Values estimated by a neural network for materials that may not exist:

Q: What does ML-r2SCAN+U give for LiMg7V15AsO32 (P1, No. 1)?
A: The mean linear thermal expansion at 300 K is 6 ppm/K.

Q: What does ML-r2SCAN+rVV10, quasi-harmonic to first order give for LiIrZn3 (Cmcm, No. 63)?
A: The mean linear thermal expansion at 300 K by r2SCAN is 16 10⁻⁶/K.

Q: What does ML-r2SCAN, quasi-harmonic to first order give for Y4Co3Zn16 (P4/mmm)?
A: The mean linear thermal expansion at 300 K by r2SCAN is 16 10⁻⁶/K.

Q: What does ML-r2SCAN, quasi-harmonic to first order give for FePd6Au2 (C2/m, No. 12)?
A: The mean linear thermal expansion at 300 K by r2SCAN is 13 10⁻⁶/K.

Task: estimate the ML-r2SCAN, quasi-harmonic to first order result for C9H17NO6 (P21, No. 4).
Answer: mean linear thermal expansion at 300 K by r2SCAN 23 10⁻⁶/K

Task: estimate the ML-r2SCAN result for Fe2Ge2O7 (C2/m).
Answer: mean linear thermal expansion at 300 K 4 ppm/K

Q: What does ML-r2SCAN give for Y3Ga10Re2Pt6Au6 (P2, No. 3)?
A: The mean linear thermal expansion at 300 K is 11 ppm/K.

Task: estimate the ML-r2SCAN result for Ta2WCu (P4/mmm).
Answer: mean linear thermal expansion at 300 K 7 ppm/K

Q: What does ML-r2SCAN, quasi-harmonic to first order give for Co7PtSi16 (Fm-3m, No. 225)?
A: The mean linear thermal expansion at 300 K by r2SCAN is 8 10⁻⁶/K.

Q: What does ML-r2SCAN, quasi-harmonic to first order give for PtAl3 (I4/mmm)?
A: The mean linear thermal expansion at 300 K by r2SCAN is 11 10⁻⁶/K.

Task: estimate the ML-r2SCAN, quasi-harmonic to first order result for BeCuHgRh2O6 (P1, No. 1).
Answer: mean linear thermal expansion at 300 K by r2SCAN 6 10⁻⁶/K

Task: estimate the ML-r2SCAN result for BiB2 (P6/mmm, No. 191).
Answer: mean linear thermal expansion at 300 K 12 ppm/K

Task: estimate the ML-r2SCAN result for C13H10N4O (P-1, No. 2).
Answer: mean linear thermal expansion at 300 K 21 ppm/K

Q: What does ML-r2SCAN, quasi-harmonic to first order give for Sr5Mn6Co3O16 (Cc, No. 9)?
A: The mean linear thermal expansion at 300 K by r2SCAN is 11 10⁻⁶/K.

Q: What does ML-r2SCAN give for Zr6FePt2 (Amm2, No. 38)?
A: The mean linear thermal expansion at 300 K is 9 ppm/K.

Task: estimate the ML-r2SCAN+rVV10, quasi-harmonic to first order result for AcWN3 (R3c, No. 161).
Answer: mean linear thermal expansion at 300 K by r2SCAN 7 10⁻⁶/K